compound & method & remark & zero-frequency dielectric constant \\
\hline
a-Se$_{77}$Te$_{12}$Nb$_{11}$ & ML-DFT (r2SCAN) & a learned potential made the glass & 13.9 \\